ML estimates for real and hypothetical materials:

We ran ML-DFT-LDA on YbH12 in Fm-3m and found that its modulus of rigidity is 21.5 GPa. When monoclinic SrZrGeO<sub>4</sub> in P2<sub>1</sub>/c, no. 14 is calculated with ML-r2SCAN+rVV10, the modulus of rigidity is 43.5 GPa.